# ML estimates (not first-principles results)

NiVTcO7 (R3) / ML-r2SCAN (remark: without LO-TO splitting) / highest-frequency Γ mode without LO–TO splitting 1001 cm-1
orthorhombic strontium zinc antimonide Sr2ZnSb2 (Ibam, No. 72), Sn_Zn center, at the chemical potential limit most favorable to the defect / ML-r²SCAN+rVV10 with HSE06 band edges (remark: further charges may be stable) / midgap formation energy 0.93 eV
orthorhombic magnesium tantalum nitride Mg2TaN3 (Cmc21, No. 36), N_i center / ML-r²SCAN with HSE06 band edges (remark: further charges may be stable) / (1+/0) donor level above the valence band 1.15 eV
Sr3Ni deposited on a-Al2O3, interfacial oxygen 4.5 nm⁻² / ML-r2SCAN (remark: a learned potential made the glass) / work per unit area to separate the interface without relaxation 2.35 J/m2
Zr2TiN3 (I4/mmm), (001) surface / ML-RPBE / RPBE ΔE_ads(*H) 0.15 eV
tetragonal strontium rhodium gallium germanide SrRhGa4Ge2 (P4/mmm, No. 123) / ML-r2SCAN / modulus of elasticity in shear 28.8 GPa
HfSb deposited on a-Al2O3 / ML-r2SCAN (remark: a learned potential made the glass) / work per unit area to separate the interface without relaxation 0.97 J/m2
rhombohedral MgHfGa2O6 (R-3, No. 148) / ML-HSE06 / estimated electronic band gap 5.57 eV
amorphous Zr77Sc23 oxide / ML-r²SCAN with HSE06's shift (remark: a learned potential made the glass; this method failed a lab check) / estimated Tauc gap 5.12 eV
tetragonal intermetallic Th2Pd2Pb (P4/mbm, No. 127), Pb–Pd antisite pair, charge: 0 / ML-r2SCAN / formation energy of a close antisite pair 1.28 eV
SrZr0.5Hf0.5O3/CaZr0.5Ge0.5O3 on PrScO3(001) / an ML model of a dielectric-dependent hybrid with spin–orbit coupling (remark: this method failed a lab check) / valence band step from CaZr0.5Ge0.5O3 to SrZr0.5Hf0.5O3 -0.10 eV
monoclinic C15F10O6Mg (P21/c, No. 14) / ML-r²SCAN+rVV10 / average electron effective mass 5.3 m_0
PtAu2ZrO5 (Imm2) / ML-r2SCAN / formation enthalpy -1.35 eV/atom
a-HfO2–Al2O3–TiO2 (66.2 mol% HfO2, 25 mol% Al2O3, 8.8 mol% TiO2) / ML-r²SCAN+rVV10 (remark: a learned potential made the glass) / mass density (ρ) 7.05 g cm⁻³
Pt (111)–Mo2N (101) interface / ML-r²SCAN+rVV10 (remark: this method failed a lab check) / ideal work of separation (W_sep) 3.79 J/m2
monoclinic intermetallic Al3Ga18Pt55 (Pm, No. 6), (20-1) facet / ML-r2SCAN / energy of adsorption of OH (r²SCAN meta-GGA) -0.39 eV
cubic bismuth iridium sulfide BiIrS (P213, No. 198), O_S center, at the chemical potential limit most favorable to the defect / ML-r²SCAN with HSE06 band edges (remark: further charges may be stable) / midgap formation energy 1.69 eV
Na2YCeTi4O12 (P1) / ML-r²SCAN+U / average electron effective mass 1.08 m_0
ScTi2VB8 (Fmmm) / ML-r2SCAN / intrinsic resistivity at 300 K 10.3 μΩ·cm
Ag3Sb deposited on a-Al2O3 / ML-r2SCAN (remark: a learned potential made the glass; this method failed a lab check) / eWF 4.28 eV
RbKCaCl4 (P21/m) / ML-r²SCAN+rVV10 / formation enthalpy -2.49 eV/atom
SiGe3/a-TiSiO4 interface / ML-r²SCAN with hybrid band edges (remark: a learned potential made the glass; this method failed a lab check) / conduction-edge offset (TiSiO4 minus SiGe3) 1.64 eV
amorphous Si64Ta25Al11 oxynitride with 13% N / ML-HSE06 (remark: a learned potential made the glass) / estimated electronic gap counting tail states 3.92 eV
cubic gallium aluminum antimonide Ga3AlSb4 (P-43m, No. 215), Zn_Al center / ML-r²SCAN+rVV10 with HSE06 band edges (remark: further charges may be stable) / (0/1-) acceptor level above the valence band 0.00 eV
C16H24B2P2 (P-1) / ML-r²SCAN+rVV10 / bulk modulus 10.3 GPa
tetragonal intermetallic IrFe2Ga2 (I4/mmm, No. 139), (103) facet / ML-r2SCAN / surface energy 1.54 J/m2
rhombohedral strontium tin iridium oxide SrSnIrO6 (R3, No. 146) / ML-r2SCAN / low-frequency dielectric constant 15.6
orthorhombic CaSnO3 (010) with a BaSnO3 (100) overlayer / ML-r²SCAN+rVV10 with HSE06 band edges / valence band step from CaSnO3 to BaSnO3 0.17 eV
Y16Se7 (I-43m), Se migration by the vacancy mechanism, path: the easiest / ML-r²SCAN on a learned potential's paths / migration energy 1.98 eV
Cd2TeSe (P1) / ML-HSE06 / electronic part of the relative permittivity (ε_el) 6.71
amorphous Si79Zr21 oxynitride with 91% N / ML-r²SCAN+rVV10 (remark: a learned potential made the glass) / Young's modulus E 207 GPa
monoclinic silver chromium sulfide AgCrS2 (C2/c, No. 15), V_Cr center, at the chemical potential limit most favorable to the defect / ML-r²SCAN with HSE06 band edges (remark: further charges may be stable) / midgap formation energy 1.79 eV